Crystal, Functional, Remark, Effective work function [eV]
crystalline Hf3Mn on amorphous Al2O3, ML-r²SCAN, a learned potential made the glass; this method failed a lab check, 3.60
"AuPb gate electrode on a-Al2O3, with 2 O/nm² at the interface", ML-r²SCAN, a learned potential made the glass; this method failed a lab check, 4.69
"Bi3Sr gate electrode on a-HfO2, with 4.5 O/nm² at the interface", ML-r²SCAN, a learned potential made the glass; this method failed a lab check, 4.34
"Ru3Ti gate electrode on a-HfSiO4, with 7 O/nm² at the interface", ML-r²SCAN, a learned potential made the glass; this method failed a lab check, 5.20
"crystalline Au3Cu gate electrode on a-Al2O3, with 4.5 O/nm² at the interface", ML-r²SCAN, a learned potential made the glass; this method failed a lab check, 6.42
largely disordered Sn3La on amorphous ZrO2, ML-r²SCAN, a learned potential made the glass; this method failed a lab check, 3.68
AgMg on amorphous ZrO2, ML-r²SCAN, a learned potential made the glass; this method failed a lab check, 3.58
largely disordered BaTa gate electrode on a-ZrO2, ML-r²SCAN, a learned potential made the glass; this method failed a lab check, 3.46
Be3Sb on amorphous HfO2, ML-r²SCAN, a learned potential made the glass; this method failed a lab check, 3.43
FeNb gate electrode on a-Al2O3, ML-r²SCAN, a learned potential made the glass; this method failed a lab check, 3.85
ReRh gate electrode on a-HfO2, ML-r²SCAN, a learned potential made the glass; this method failed a lab check, 4.45
Ca3Ga gate electrode on a-HfO2, ML-r²SCAN, a learned potential made the glass; this method failed a lab check, 3.22
largely disordered BeTa gate electrode on a-HfSiO4, ML-r²SCAN, a learned potential made the glass; this method failed a lab check, 3.97
Be3Zr on amorphous ZrO2, ML-r²SCAN, a learned potential made the glass; this method failed a lab check, 3.75
Zr3Sn on amorphous Al2O3, ML-r²SCAN, a learned potential made the glass; this method failed a lab check, 3.76
"crystalline Zn3Hf gate electrode on a-HfO2, with 4.5 O/nm² at the interface", ML-r²SCAN, a learned potential made the glass; this method failed a lab check, 3.95
crystalline Re3Cu on amorphous Al2O3 with 4.5 O/nm² between them, ML-r²SCAN, a learned potential made the glass; this method failed a lab check, 5.07
LaSb on amorphous Al2O3, ML-r²SCAN, a learned potential made the glass; this method failed a lab check, 3.38
Co3Zr on amorphous SiO2, ML-r²SCAN, a learned potential made the glass; this method failed a lab check, 3.85
V3W gate electrode on a-Al2O3, ML-r²SCAN, a learned potential made the glass; this method failed a lab check, 3.87
BePd gate electrode on a-HfO2, ML-r²SCAN, a learned potential made the glass; this method failed a lab check, 3.93
Sc3Sn on amorphous Al2O3 with 7 O/nm² between them, ML-r²SCAN, a learned potential made the glass; this method failed a lab check, 3.35
Fe3Re gate electrode on a-ZrO2, ML-r²SCAN, a learned potential made the glass; this method failed a lab check, 4.32
largely disordered LuTi on amorphous Al2O3, ML-r²SCAN, a learned potential made the glass; this method failed a lab check, 3.29
"crystalline Zr3Ni gate electrode on a-Al2O3, with 7 O/nm² at the interface", ML-r²SCAN, a learned potential made the glass; this method failed a lab check, 3.43
crystalline W3YC4 gate electrode on a-HfSiO4, ML-r²SCAN, a learned potential made the glass; this method failed a lab check, 4.19
crystalline CrMo gate electrode on a-HfO2, ML-r²SCAN, a learned potential made the glass; this method failed a lab check, 3.96
AuMn on amorphous Al2O3, ML-r²SCAN, a learned potential made the glass; this method failed a lab check, 4.70
V3Bi on amorphous Al2O3, ML-r²SCAN, a learned potential made the glass; this method failed a lab check, 4.18
Al3Ga gate electrode on a-HfO2, ML-r²SCAN, a learned potential made the glass; this method failed a lab check, 3.51
"crystalline Hf3ZrN4 gate electrode on a-HfO2, with 2 O/nm² at the interface", ML-r²SCAN, a learned potential made the glass; this method failed a lab check, 3.62
largely disordered AlIr gate electrode on a-ZrO2, ML-r²SCAN, a learned potential made the glass; this method failed a lab check, 4.07